Output of a DFT surrogate for materials that may not exist

ML-r²SCAN+rVV10 predicts that germanium dissolved at low concentration in C in P6_3/mmc, hexagonal has a heat of solution from its element of 6.00 eV.
ML-DFT-r2SCAN predicts that a dilute Cu solute in Ge in Fm-3m has a heat of solution from its element of 0.79 eV.